Q: What does ML-r2SCAN with HSE06 band edges give for an Al antisite on the In site in InAlO₃ (space group P6₃/mmc, #194) (at the chemical potential limit most favorable to the defect) (remark: further charges may be stable)?
A: The midgap formation energy is 0.58 eV.

Task: estimate the ML-r2SCAN+rVV10 result for melt-quenched amorphous Ta₆₁Se₃₉ (remark: a learned potential made the glass).
Answer: formation energy -0.46 eV per atom